| Crystal | Symmetry | Functional | Shear modulus μ [GPa] |
|---|---|---|---|
| rubidium gallium fluoride RbGaF4 | P4/mbm | ML-r2SCAN meta-GGA | 28.0 |
| Ge27O11 | P321 | ML-r2SCAN meta-GGA | 34.5 |
| I4 S3 Se1 Sr4 | Immm | ML-r2SCAN meta-GGA | 9.8 |
| strontium iridium niobium oxide Sr2IrNbO6 | Fm-3m | ML-r2SCAN meta-GGA | 84 |
| Al3 H6 K1 O14 S2 | R-3m | ML-r2SCAN meta-GGA | 47.7 |
| intermetallic Pt6CuGa | Fm-3m | ML-r2SCAN meta-GGA | 72 |
| Nb3Re2B4S3 | P3m1 | ML-r2SCAN meta-GGA | 68 |
| nickel yttrium oxide Ni3Y4O8 | P-42_1c | ML-r2SCAN+U | 65 |
| Ge1 Ni1 P1 | Pmn2_1 | ML-r2SCAN meta-GGA | 81 |
| intermetallic DyCuAuGa2 | I4mm | ML-DFT (PBEsol) | 34.2 |
| Au6 Be2 La5 Pt3 Te10 | Fddd | ML-r2SCAN meta-GGA | 22.3 |
| radium indium nitride Ra3In3N5 | C2/c | ML-r2SCAN meta-GGA | 24.8 |
| YZn9Si3 | Amm2 | ML-r2SCAN meta-GGA | 34.7 |
| intermetallic Pt2PdHf | P4/mmm | ML-r2SCAN meta-GGA | 106 |
| Tl6TeI2Br2 | Cc | ML-r2SCAN+rVV10 | 6.1 |
| intermetallic Mn2RePt2Ga | Cmcm | ML-r2SCAN meta-GGA | 75 |